# Surrogate-model predictions for possibly hypothetical materials

PbNa₄O₄ (P4₂/mnm); ML-r2SCAN; zero point energy 48.0 meV/atom
Co₃Fe₂Ga₁₅Mg₄K₂ (Cm); ML-r2SCAN; zero point energy 30.1 meV/atom
NiIn₂O₄ (C2/m); ML-r2SCAN; zero point energy 60.9 meV/atom
Cr (I4̄3m); ML-r2SCAN; zero point energy 44.2 meV/atom
Sb₂O₃ (R3̄); ML-r2SCAN; zero point energy 57.7 meV/atom
RbP₂IO₈ (C2/m); ML-r2SCAN; zero point energy 84 meV/atom
AlSc₅N₆ (C2/m); ML-r2SCAN; zero point energy 72.8 meV/atom
Nb2Cr2As3 (P3); ML-r2SCAN; zero point energy 34.8 meV/atom
La2BYO6 (P21/c); ML-r²SCAN+U; zero point energy 69.3 meV/atom
ZrTe2S6 (P42/m); ML-r2SCAN; zero point energy 35.1 meV/atom
MgSb₂GaF₈ (P2/m); ML-r2SCAN; zero point energy 44.7 meV/atom
Cr₂CaO₇ (P1̄); ML-r2SCAN; zero point energy 76 meV/atom
RbLuS2 (R-3c); ML-r2SCAN; zero point energy 29.8 meV/atom
NbS4 (C2/c); ML-r²SCAN+rVV10; zero point energy 48.4 meV/atom
Al2InGa5N8 (P21); ML-r2SCAN; zero point energy 81 meV/atom
MoBa₂O₆ (P6₃mc); ML-r2SCAN; zero point energy 58.3 meV/atom
V₂Pd₂BaO₈ (I4₁/acd); ML-r²SCAN+U; zero point energy 69.0 meV/atom
Cs2K2SeO5 (P42/mnm); ML-r2SCAN; zero point energy 48.7 meV/atom
Cr₃MnSe₈ (R3̄m); ML-r²SCAN+rVV10; zero point energy 31.0 meV/atom
ZnCaS₂ (P3m1); ML-r2SCAN; zero point energy 36.5 meV/atom
Te₂O₁₁P₂ (Pnma); ML-r2SCAN; zero point energy 91 meV/atom
WNiSr₂O₆ (R3); ML-r²SCAN+U; zero point energy 59.5 meV/atom
Zn4Ga3Ag3Hg2S12 (Cmc21); ML-r2SCAN; zero point energy 35.4 meV/atom
YPrAs₄P₆ (C2); ML-r2SCAN; zero point energy 40.3 meV/atom